Estimated by a model fitted to DFT

ML-predicted DFT-r2SCAN gives interstitial Ge diffusion in tetragonal tin monoxide (P4/nmm) (charge state +2) a migration barrier of 0.96 eV.
ML-DFT-HSE06 gives the Sn–K complex (Sn(Si)–K(i)) in diamond cubic silicon (Fd-3m) a pair binding energy (positive = bound) for neutral pair from neutral constituents of 0.1 eV.
ML-estimated DFT-HSE06 gives the Mg–Se complex (MgHf–SeO) in m-hafnia (remark: shallow levels aren't counted) an E(2+/0) - E_VBM of 2.1 eV.
surrogate DFT-HSE06 predicts that the Li–Li complex (Li(i)–Li(i)) in alpha-quartz silica (P3221) has a pair binding energy (positive = bound) for (Li(i)–Li(i))^{0} formed from Li(i)^{-} + Li(i)^{+} of 2.42 eV.
ML-predicted DFT-HSE06 gives the Lu–vacancy complex (LuSr–VSr) in tetragonal STO (I4/mcm) (remark: shallow levels aren't counted) an E(+/−) - E_VBM of 0.65 eV.
estimated DFT-HSE06 gives vacancy-mediated vanadium diffusion on the Si sublattice in 3C-silicon carbide (F-43m) (charge state -1) a migration barrier of 4.81 eV.
surrogate DFT-HSE06 predicts that the Sb–Cu complex (Sb(Ge)–Cu(i)) in argutite (germania) (remark: shallow levels aren't counted) has an E(2+/+) - E_VBM of 3.22 eV.
surrogate DFT-HSE06 gives interstitial Cr diffusion in rocksalt magnesium oxide (Fm-3m) (charge state +2) a migration barrier of 0.73 eV.